Al3B2(111) surface (Pn-3m, cubic) | ML-r2SCAN | work function Φ: 4.2 eV
Li4CaN2 (I4_1/amd, tetragonal) | ML-HSE06 | estimated Eg: 2.1 eV
Mg8CdHg3Te12 (P1, triclinic) | ML-r²SCAN+rVV10 | estimated Eg: 1.7 eV
P6_3/mmc K3P (10-11) contacted by Fm-3m Al (100), lattice match 3 | ML-r²SCAN+rVV10 with HSE06 band edges (remark: this method failed a lab check) | Schottky barrier Φn: 0.3 eV
arsenic pentoxide (P2_1/c, monoclinic) | ML-HSE06 | ΔEf: -1.1 eV atom⁻¹
GaSb/In0.4375Al0.5Ga0.0625As0.1875Sb0.8125 on InAs(001) | ML-HSE06 with spin–orbit coupling (remark: this method failed a lab check) | valence band offset Ev(GaSb) − Ev(In0.4375Al0.5Ga0.0625As0.1875Sb0.8125): 0.2 eV
Ca5Ni2Pd (I4/mcm, tetragonal) | ML-r2SCAN | ħω_p: 2.5 eV
Ti0.43Si0.26La0.16Hf0.15O1.92 glass | ML-r2SCAN (remark: a learned potential made the glass) | total dielectric constant (electronic + ionic): 17
Ir(Cd) alloy at 900 K | ML-r2SCAN | free energy change per solute atom on segregation from the bulk to grain boundaries: -0.8 eV
PrNi2B2C(114) surface (I4/mmm, tetragonal) | ML-RPBE | RPBE adsorption energy of Cl: -1.9 eV
BaHf0.75Ti0.25O3/CaHfO3 on NaNbO3(001) | an ML model of a dielectric-dependent hybrid with spin–orbit coupling (remark: this method failed a lab check) | conduction band offset Ec(CaHfO3) − Ec(BaHf0.75Ti0.25O3): 2.1 eV
K2Pt3SnS6 (R-3m, rhombohedral), tin vacancy (V_Sn) | ML-HSE06 (remark: further charges may be stable) | E(−1/0) - E_VBM: 0.8 eV
amorphous As31Si5Nb64 | ML-r²SCAN+rVV10 (remark: a learned potential made the glass) | Young modulus: 145 GPa
Mo3B2N4 (Pnnm, orthorhombic) | ML-HSE06 | estimated Eg: 0.0 eV
SrCu16Be7Si8Te32 (P-42m) | ML-HSEsol | ΔEf: -0.3 eV atom⁻¹
SrMn(SeO3)2 (P21/c) | ML-r2SCAN | bulk modulus: 42 GPa